Estimated by a model fitted to DFT

LaB6 (111)/WSe2 (0001) by ML-predicted r²SCAN+rVV10 (remark: this method failed a lab check: work of separation) -> ideal work of separation 0.44 J m-2
LiI (100)/InN (11-20) by ML-predicted r²SCAN+rVV10 -> ideal work of separation 1.18 J m-2
CoGe2 (111)/Pt (110) by ML-predicted r²SCAN+rVV10 -> ideal work of separation 3.81 J m-2
NiAs (10-11)/InN (10-10) by ML-predicted r²SCAN+rVV10 (remark: this method failed a lab check: work of separation) -> ideal work of separation 2.22 J m-2
Pm-3m YAg(110) on I4/mmm TiAl3(101) by ML-predicted r²SCAN+rVV10 -> ideal work of separation 2.73 J m-2
Cu2SiSe3 (010)/CuGaS2 (101) by ML-predicted r²SCAN+rVV10 -> ideal work of separation 0.39 J m-2
I4/mcm Cr5B3(001) on P-31m PbSb2O6(10-12) by ML-predicted r²SCAN+rVV10 (remark: this method failed a lab check: work of separation) -> ideal work of separation 3.78 J m-2
TiC (100)/SbI3 (0001) by ML-predicted r²SCAN+rVV10 (remark: this method failed a lab check: work of separation) -> ideal work of separation 0.4 J m-2
ScRh3 (110)/Bi (01-12) by ML-predicted r²SCAN+rVV10 -> ideal work of separation 2.81 J m-2
Pnma ZrPtGe(100) on Pm-3m PdCu3(110) by ML-predicted r²SCAN+rVV10 -> ideal work of separation 4.19 J m-2
La2TiO5 (001)/Cu2WS4 (001) by ML-predicted r²SCAN+rVV10 -> ideal work of separation 0.37 J m-2
HoTl (110)/ZrMo2 (100) by ML-predicted r²SCAN+rVV10 -> ideal work of separation 3.18 J m-2
Fm-3m Co2MnGe(110) on P-4m2 AlInP2(100) [zincblende (110)] by ML-predicted r²SCAN+rVV10 (remark: this method failed a lab check: work of separation) -> ideal work of separation 2.52 J m-2
P4/mmm MnIr(110) on P2/c ScTaO4(110) by ML-predicted r²SCAN+rVV10 (remark: this method failed a lab check: work of separation) -> ideal work of separation 1.42 J m-2
TiAl (101)/Zr3Al3C5 (0001) by ML-predicted r²SCAN+rVV10 -> ideal work of separation 2.9 J m-2
Ti (0001)/PbSe (100) by ML-predicted r²SCAN+rVV10 (remark: this method failed a lab check: work of separation) -> ideal work of separation 2.67 J m-2
Fe(110) on Zr-ended SrZrO3(010) (orthorhombic perovskite structure) by ML-predicted r²SCAN+rVV10 (remark: this method failed a lab check: a work of adhesion's change between two substrates) -> ideal work of separation 1.71 J m-2
trigonal SiO2 (01-11)/Na2Se (110) by ML-predicted r²SCAN+rVV10 -> ideal work of separation 1.69 J m-2
Sn (100) on TiSi2 (111) (C54 type) by ML-predicted r²SCAN+rVV10 (remark: this method has passed no lab check, and failed one on pairs that react) -> ideal work of separation 1.11 J m-2
V (110) on Y-terminated aluminium diboride-type YB2 (0001) by ML-predicted r²SCAN+rVV10 (remark: this method has passed no lab check, and failed one on pairs that react) -> ideal work of separation 3 J m-2
GeSe (100)/KMgH3 (110) by ML-predicted r²SCAN+rVV10 -> ideal work of separation 0.38 J m-2
ZrW2 (100)/Al (110) by ML-predicted r²SCAN+rVV10 -> ideal work of separation 4.44 J m-2
PdAs2 (110)/YPd3 (100) by ML-predicted r²SCAN+rVV10 -> ideal work of separation 2.45 J m-2
Al (111)/Sr3GaN3 (0001) by ML-predicted r²SCAN+rVV10 (remark: this method failed a lab check: work of separation) -> ideal work of separation 1.63 J m-2
Gd2BiO2 (001)/Dy (10-10) by ML-predicted r²SCAN+rVV10 -> ideal work of separation 2.46 J m-2
Bi (0001) on wurtzite-type AlN (11−20) by ML-predicted r²SCAN+rVV10 (remark: this method failed its lab check) -> ideal work of separation 0.5 J m-2
P63/mmc Tb(0001) on P-3m1 Pr2O3(01-11) by ML-predicted r²SCAN+rVV10 (remark: this method failed a lab check: work of separation) -> ideal work of separation 1.76 J m-2
P6/mmm TiB2(10-11) on P-6m2 MoC(10-10) by ML-predicted r²SCAN+rVV10 -> ideal work of separation 4.48 J m-2
IrSi (101)/Zr (0001) by ML-predicted r²SCAN+rVV10 -> ideal work of separation 4.56 J m-2
Ti4O5 (100)/GaAs (111)A by ML-predicted r²SCAN+rVV10 (remark: this method failed a lab check: work of separation) -> ideal work of separation 1.95 J m-2
Fm-3m Cu(100) on Cmcm CaAg(111) by ML-predicted r²SCAN+rVV10 -> ideal work of separation 2.17 J m-2
FeCo (110)/ScRh3 (100) by ML-predicted r²SCAN+rVV10 -> ideal work of separation 4.44 J m-2